# A fitted model's guesses for materials that may not exist

Compound; Symmetry; Theory; Im ε_inter at ħω = 0.75 eV
rhombohedral Ba3SrY4V2Pt6; R-3m, #166; ML-r2SCAN; 32.8